Estimates, from a fitted model

Columns: ML-estimated incompressibility [GPa]; ML-estimated thermal conductivity [W/m·K]; ML-estimated atomic volume [Å³ per atom]
Mg2MnPb intermetallic is 48.8, 4.73, 21
Bi2Se0.25O2.75 is 39.2, 0.97, 17.5
calcium palladium antimonide CaPdSb2 is 68, 15.5, 24
barium magnesium titanium oxide Ba3MgTi4O12 is 125, 2.48, 12.4
osmium oxide OsO3 is 188, 70, 12.6
magnesium germanide MgGe2 is 54, 10.7, 21
sodium oxide Na13O2 is 10.8, 88, 31
Co1.43Mn0.57SiO4 is 131, 2.85, 11.0
Pm-3m Y3ScO is 70, 13.3, 23
thallium nickel iodide TlNiI3 is 17.8, 0.60, 33
lead lithium fluoride PbLiF3 is 58, 1.35, 12.4
lithium cadmium manganese oxide Li1.8Cd0.2Mn2O7 is 42.5, 2.52, 12.0
HfCuP2 is 137, 14.1, 15.7
Nd3NiH13Br2O17 is 49.7, 1.09, 10.8
Al3SnI9Cl20 is 9.0, 0.73, 33
Si0.1Au0.9 is 148, 46.9, 16.7
titanium molybdenum carbide Ti5Mo4C9 is 290, 32.3, 10.2
cesium rhodium oxide Cs2RhO3 is 32.0, 1.34, 22
NH4V4O6Br is 78, 3.78, 10.7
Li2Mg2SiWO8 is 110, 2.73, 10.2
bismuth thallium oxide BiTlO3 is 92, 1.18, 15.2
Pd3Pt23Rh intermetallic is 274, 49.2, 15.0
calcium tantalum niobium oxide CaTa2.36Nb1.64O11 is 158, 2.16, 12.9
ZrAsOs is 201, 7.2, 16.4
silver hydride AgH is 55, 3.47, 11.3
Mg2.99Y0.01Sb0.59Si1.41 is 51, 2.30, 22
yttrium erbium iron oxide Y0.57Er0.43FeO3 is 177, 4.01, 11.4
RbInAs4O8 is 29.4, 1.36, 16.8
indium lead oxide In2Pb2O7 is 171, 3.01, 12.9
barium hydride BaH is 21.9, 19.9, 26
Cs4MnSe2S2 is 17.4, 0.65, 38
strontium sulfide SrS5 is 24.5, 1.42, 25